A fitted model's guesses for possibly hypothetical materials (not calculations):

With ML-r²SCAN+rVV10, we obtain for ErCrTe4 (P2/m) an imaginary dielectric function ε_2 (interband only) at 1.25 eV of 8.9. With ML-DFT-r2SCAN, we obtain for OsPd2Cu (Cm) an imaginary dielectric function ε_2 (interband only) at 1.25 eV of 51.2.